Rough figures, taken from calculations and perturbed at random

We ran approximate HSE on the complex formed by Be replacing Ga and Ca replacing Ga in monoclinic Ga₂O₃ and found that its association energy ((Be_Ga-Ca_Ga)²⁻ formed from Be_Ga⁻ + Ca_Ga⁻, positive means attraction) is -0.4 eV.
We ran approximate HSE on the complex formed by Ca replacing Hf and F replacing O in monoclinic HfO₂ in P2₁/c and found that its association energy ((Ca_Hf-F_O)⁻ formed from Ca_Hf²⁻ + F_O⁺, positive means attraction) is 1.02 eV.
We ran approximate HSE on the complex formed by Zn replacing Ga and a vacancy on the N sublattice in wurtzite GaN and found that its association energy ((Zn_Ga-V_N)⁰ formed from Zn_Ga⁻ + V_N⁺, positive means attraction) is 1.17 eV.
We ran approximate HSE on the complex formed by Cl replacing O and Ta replacing Zr in monoclinic ZrO₂ in P2₁/c and found that its association energy ((Cl_O-Ta_Zr)⁰ formed from Cl_O⁰ + Ta_Zr⁰, positive means attraction) is 0.23 eV.
We ran approximate HSE on the complex formed by Si replacing La and Y replacing La in hexagonal La₂O₃ in P3̄m1 and found that its association energy ((Si_La-Y_La)⁺ formed from Si_La⁺ + Y_La⁰, positive means attraction) is 0.24 eV.
We ran approximate HSE on La on Al's site next to Ti on Al's site in alpha-Al2O3 in R-3c and found that its association energy ((La_Al-Ti_Al)²⁻ formed from La_Al⁰ + Ti_Al⁻ + e⁻, positive means attraction) is 0.13 eV.
When the complex formed by B replacing C and O replacing C in 4H-SiC in P6₃mc is calculated with approximate HSE, the association energy ((B_C-O_C)⁻ formed from B_C⁻ + O_C⁰, positive means attraction) is 0.4 eV.
We ran approximate HSE on the complex formed by Si replacing Al and a native N interstitial in wurtzite AlN in P6₃mc and found that its association energy ((Si_Al-Nᵢ)⁰ formed from Si_Al⁺ + Nᵢ⁻, positive means attraction) is 1.19 eV.
We ran approximate HSE on Si on Y's site next to interstitial H in cubic Y2O3 in Ia-3 (remark: Si_Y–H_i(-2) has rearranged away from the named sites) and found that its association energy ((Si_Y-Hᵢ)²⁻ formed from Si_Y⁻ + Hᵢ⁻, positive means attraction) is 0.3 eV.
We ran approximate HSE on Zn on Si's site next to interstitial H in diamond cubic Si in Fd-3m and found that its association energy ((Zn_Si-Hᵢ)⁰ formed from Zn_Si⁻ + Hᵢ⁺, positive means attraction) is 1.6 eV.